Machine-learning estimates, not calculations

formula & space group & case & functional & result \\
\hline
wurtzite ZnO & P63mc & Li on Zn's site next to P on Zn's site & ML-HSE06 & binding energy (positive if they attract) (between neutral defects) 3.14 eV \\
α-quartz SiO2 & - & interstitial Na atom directly beside Te substituting for O & surrogate HSE06 & energy gain upon Te_O(0) + Na_i(+1) → Te_O–Na_i(+1) 0.28 eV \\